Values estimated by a neural network for possibly hypothetical materials (not calculations)

1. K₄Al₂Nb₁₁S₂₀F in P-1: ML-DFT-r2SCAN V/N 20.1 Å3/atom
2. AcLaDyScO6 in P21/c, at 300 K: ML-DFT-r2SCAN 100 × κ_C/(κ_P + κ_C) 20.7